(151) orthorhombic Hf<sub>3</sub>GaN surface (space group Cmcm) by ML-RPBE → RPBE-calculated carbon adsorption energy ΔE_C* 0.96 eV
(02-21) rhombohedral Zr<sub>6</sub>SnN surface (space group R-3) by ML-r2SCAN → adsorption energy E<sub>ads</sub> of O at the r2SCAN level -3.79 eV
(011) orthorhombic LuGaHfO<sub>5</sub> surface (space group Pnma) by ML-RPBE → DFT-RPBE CO adsorption energy -0.39 eV
(110) chalcopyrite BeSiP<sub>2</sub> surface by ML-r2SCAN → adsorption energy E<sub>ads</sub> of H at the r2SCAN level -0.33 eV
(100) orthorhombic La<sub>2</sub>NiPtZn<sub>4</sub> surface (space group Amm2) by an ML model of the study of adsorption in HSE06+D4 (starting from r2SCAN's structures) → hydrogen adsorption energy E<sub>ads</sub> at the HSE06-D4 level -0.69 eV
(12-32) rhombohedral Cs<sub>3</sub>(CO<sub>3</sub>)Cl surface (space group R-3c) by ML-RPBE → RPBE-calculated hydrogen adsorption energy ΔE_H* 0.78 eV
(100) tetragonal PdAu<sub>4</sub> surface (space group I4/m) by ML-RPBE → DFT-RPBE OH adsorption energy 1.13 eV
(0001) rhombohedral Ni<sub>6</sub>RhSn surface (space group R-3m) by ML-BEEF-vdW, on RPBE's structures → O adsorption energy (BEEF-vdW) 0.33 eV
BiAlTeO6 (space group P-31c), (0001) surface by an ML model of the study of adsorption in HSE06 (starting from r2SCAN's structures) → H adsorption energy (HSE06) 0.03 eV
(010) orthorhombic NiSiO<sub>3</sub> surface (space group Cmme) by an ML model of the study of adsorption in HSE06 (starting from r2SCAN's structures) → adsorption energy E<sub>ads</sub> of OH calculated with the HSE06 hybrid functional 1.90 eV
(001) orthorhombic Ti<sub>8</sub>Al surface (space group Cmcm) by ML-RPBE → RPBE-calculated hydrogen adsorption energy ΔE_H* -1.03 eV
Y10Sc15Se14O21 (space group P21), (100) surface by an ML model of the study of adsorption in HSE06+D4 (starting from r2SCAN's structures) → fluorine adsorption energy E<sub>ads</sub> at the HSE06-D4 level -3.12 eV
(110) tetragonal CuHgTe<sub>2</sub> surface (space group I-42d) by ML-r2SCAN → adsorption energy of NH<sub>2</sub> calculated with the r²SCAN functional 0.47 eV
Ba6CuAg (space group P-31c), (10-10) surface by an ML model of the study of adsorption in HSE06 (starting from r2SCAN's structures) → F adsorption energy (HSE06) -2.84 eV
(011) orthorhombic GdCoGa<sub>2</sub> surface (space group Cmmm) by ML-r2SCAN → adsorption energy of NH<sub>3</sub> calculated with the r²SCAN functional -0.91 eV
(001) tetragonal HoRh<sub>2</sub>Al<sub>2</sub> surface (space group I4/mmm) by ML-r2SCAN → adsorption energy of CO calculated with the r²SCAN functional -1.58 eV
(01-1) triclinic NaBiGeO<sub>5</sub> surface (space group P-1) by an ML model of the study of adsorption in HSE06+D4 (starting from r2SCAN's structures) → hydrogen adsorption energy E<sub>ads</sub> at the HSE06-D4 level -2.90 eV
(01-12) rhombohedral BeCdO<sub>2</sub> surface (space group R-3m) by an ML model of the study of adsorption in HSE06+D4 (starting from r2SCAN's structures) → ΔE<sub>ads</sub>(CO) at the HSE06-D4 level -0.44 eV
(10-12) trigonal TiAuSi surface (space group P-3m1) by an ML model of the study of adsorption in HSE06+D4 (starting from r2SCAN's structures) → nitrogen adsorption energy E<sub>ads</sub> at the HSE06-D4 level -1.41 eV
(100) monoclinic Cs<sub>3</sub>K<sub>3</sub>Si<sub>2</sub>Pd surface (space group P2/c) by an ML model of the study of adsorption in HSE06 (starting from r2SCAN's structures) → H adsorption energy (HSE06) -0.29 eV
(001) monoclinic TaAl<sub>3</sub> surface (space group C2/m) by ML-RPBE → RPBE-calculated carbon adsorption energy ΔE_C* 1.92 eV
(0001) hexagonal CoFe<sub>3</sub> surface (space group P-6m2) by ML-RPBE → RPBE-calculated sulfur adsorption energy ΔE_S* -2.08 eV
Sc2GeN (space group P63/mmc), (11-20) surface by ML-r2SCAN → adsorption energy E<sub>ads</sub> of Cl at the r2SCAN level -2.97 eV
Cd2Ge2AsP3 (space group C2), (30-1) surface by ML-r2SCAN → adsorption energy E<sub>ads</sub> of H at the r2SCAN level -0.35 eV